Learned estimates of DFT results for known or invented materials (not calculations):

orthorhombic CuCe₃SiP₇ (space group No. 63)
functional: ML-r2SCAN
predicted E_g: 0.00 eV